Estimates, from a fitted model

For each compound: ML-estimated Debye temperature [K]; ML-estimated compression modulus [GPa]; ML-estimated thermal conductivity [W/(m K)]; ML-estimated highest phonon frequency [cm⁻¹]
LiGa2Ni (Fm-3m): 339 101 69 385
Pr0.98Sb0.7938P0.0162Te1.21 (#129): 217 61 9 180
Nd3Ir: 154 51 1.8 143
As6Ni9O8Sn2Sr12: 275 76 5.5 532
Mg3Pd0.79Pt0.21: 288 63 44 303
Yb6Mg5In: 193 31.4 22 187
Pr2Nb4Cu2As7: 334 117 8 273
ZnHfP2: 344 96 5.8 366
TiNbPC3: 741 230 20 775
GdO (gadolinium monoxide): 366 150 16 293
FePd2Be2: 371 171 32 479
Li2SrCd2Ge2: 265 45.0 6.8 318
GdSc3Ga12: 291 81 33 264
CuSi: 431 119 46 383
LuPSn: 258 78 21 305
Nb0.96Mo0.04: 273 177 39 226
CaSnPd: 239 73 21 200
Ta0.96Zr0.04: 261 198 39 201
Mo5B2As: 466 268 22 558
CuRh2Se3.5Te0.5 (Fd-3m): 195 95 2.0 260
La22Si2Ir2Pd9: 159 52 0.72 205
LaRh2.85O0.15B2: 497 202 22 593
GaS8Zn6: 328 70 4.7 372
SO (sulfur monoxide): 205 9.1 4.3 947
Cd2Si (#225): 271 63 10 202
SrAl9Ni2 (#191): 439 82 50 382
HoC2W: 443 220 14 807
Tb2Se3 (terbium(III) selenide): 239 75 1.4 212
NbPd2In: 198 156 12 184
NbAlN2: 785 284 33 761
LaIrSn5: 227 81 12 189
Ce2Fe3Ge5: 314 108 2.4 284